A fitted model's guesses.

When Zn2HfO4 (001) (P4_322) (from the bulk band edges) is calculated with ML-HSE06 hybrid DFT, the IP is 7.20 eV. When LaGaO3 (11-20) (R-3c) (from the bulk band edges) is calculated with ML-HSE06 hybrid DFT, the IP is 7.42 eV. When Tl2SnSb2S6 (0001) (P-3) (from the bulk band edges) is calculated with ML-r²SCAN+rVV10, the IP is 4.96 eV. When Ca2Si3O8 (110) (C2/m) (from the bulk band edges) is calculated with ML-r2SCAN meta-GGA, the IP is 6.58 eV.